Surrogate-model predictions

ML-estimated r²SCAN+rVV10 gives Fm-3m SrCl2(111) with a P-421c Pd4S(100) overlayer (remark: this method failed a lab check: work of separation) a work of separation of 0.66 J/m².
ML-estimated r²SCAN+rVV10 predicts that Pnma Ca2Ge(001) with a Fm-3m CdF2(111) overlayer has a work of separation of 1.68 J/m².
ML-estimated r²SCAN+rVV10 gives R-3m MgB9N(10-11) with a P2/c LuTaO4(010) overlayer a work of separation of 1.24 J/m².
ML-estimated r²SCAN+rVV10 predicts that Pbcn FeAl3Si2(110) with an Im-3m Li(111) overlayer has a work of separation of 1.83 J/m².
ML-estimated r²SCAN+rVV10 gives I4/mcm Zr2Si(211) with a Pm-3m RuAl(100) overlayer a work of separation of 5.58 J/m².
ML-estimated r²SCAN+rVV10 gives Pm-3m Cu3Au(110) with a Pm-3m LuPd(110) overlayer a work of separation of 3 J/m².
ML-estimated r²SCAN+rVV10 gives P-3m1 Ba3MgNb2O9(0001) with a R-3m NiCl2(0001) overlayer a work of separation of 0.44 J/m².
ML-estimated r²SCAN+rVV10 gives I41/a SrZnF4(001) with a Cmce CoGe2(111) overlayer (remark: this method failed a lab check: work of separation) a work of separation of 0.41 J/m².